Estimates for ideal, clean interfaces

We ran ML-estimated r2SCAN+rVV10 on Ba3GeO(010)/In2S3(001) and found that its W_sep is 1.1 J/m2.

When BaNb4O6(100)/NbO(100) is calculated with ML-estimated r2SCAN+rVV10, the W_sep is 5.1 J/m2.

We ran ML-estimated r2SCAN+rVV10 on YGa2(0001)/Au(110) and found that its W_sep is 3.2 J/m2.

When PrMg(100)/SrNbO3(010) is calculated with ML-estimated r2SCAN+rVV10, the W_sep is 2.8 J/m2.

We ran ML-estimated r2SCAN+rVV10 on TiN(110) with a Cu(001) overlayer (remark: this method has passed no lab check, and failed one on pairs that react) and found that its W_sep is 2.9 J/m2.

We ran ML-estimated r2SCAN+rVV10 on LaInO3(100) with a Na(110) overlayer (remark: this method failed a lab check: a work of adhesion's change between two substrates) and found that its W_sep is 1.2 J/m2.

When AgMg(110) on C-ended W2C(110) (ζ-Fe2N structure) is calculated with ML-estimated r2SCAN+rVV10 (remark: this method has passed no lab check, and failed one on pairs that react), the W_sep is 2.2 J/m2.

We ran ML-estimated r2SCAN+rVV10 on Cmc21 WP2(010) on Pm-3m ScAl3(100) and found that its W_sep is 2.2 J/m2.

We ran ML-estimated r2SCAN+rVV10 on Pm-3m HoRh(111) on P4/mmm MnGa(001) and found that its W_sep is 3.5 J/m2.

When Pd(111)/SrCuAs(10-12) is calculated with ML-estimated r2SCAN+rVV10 (remark: this method failed a lab check: work of separation), the W_sep is 2.5 J/m2.

When NbN(001) with a Na(110) overlayer is calculated with ML-estimated r2SCAN+rVV10 (remark: this method has passed no lab check, and failed one on pairs that react), the W_sep is 0.8 J/m2.

When Na(110)/K(100) is calculated with ML-estimated r2SCAN+rVV10, the W_sep is 0.3 J/m2.

We ran ML-estimated r2SCAN+rVV10 on PdGa(110)/trigonal GeO2(10-11) (remark: this method failed a lab check: work of separation) and found that its W_sep is 1.7 J/m2.

When Mo2C(101)/Ni3Sn4(20-1) is calculated with ML-estimated r2SCAN+rVV10, the W_sep is 2.9 J/m2.

When BP(110)/LaFeO3(100) is calculated with ML-estimated r2SCAN+rVV10, the W_sep is 2 J/m2.

When I41md NbAs(001) on Pnma SrCaSi(001) is calculated with ML-estimated r2SCAN+rVV10 (remark: this method failed a lab check: work of separation), the W_sep is 2.1 J/m2.

We ran ML-estimated r2SCAN+rVV10 on NbGe2(10-10)/ZrTe3(10-1) and found that its W_sep is 1.6 J/m2.

When I4/mcm CoSn2(110) on C2/m Nb6C5(11-1) is calculated with ML-estimated r2SCAN+rVV10, the W_sep is 2.7 J/m2.

When brookite-structured TiO2(110) with a Sb(0001) overlayer is calculated with ML-estimated r2SCAN+rVV10 (remark: this method failed a lab check: a work of adhesion's change between two substrates), the W_sep is 0.3 J/m2.

We ran ML-estimated r2SCAN+rVV10 on Pm-3m Ti3InN(111) on I4/mmm Ba2ZrO4(001) (remark: this method failed a lab check: work of separation) and found that its W_sep is 1.2 J/m2.

We ran ML-estimated r2SCAN+rVV10 on P63/mmc MnSb(10-11) on R-3m LaCuO2(01-12) (remark: this method failed a lab check: work of separation) and found that its W_sep is 1 J/m2.

We ran ML-estimated r2SCAN+rVV10 on Ag3Sn(001)/CdZnTe2(001) [zincblende (100)] (remark: this method failed a lab check: work of separation) and found that its W_sep is 0.6 J/m2.

We ran ML-estimated r2SCAN+rVV10 on Fm-3m NbN(100) on R-3m NaRhO2(0001) (remark: this method failed a lab check: work of separation) and found that its W_sep is 0.5 J/m2.

When Mo3B2(201)/ThP(100) is calculated with ML-estimated r2SCAN+rVV10, the W_sep is 2.4 J/m2.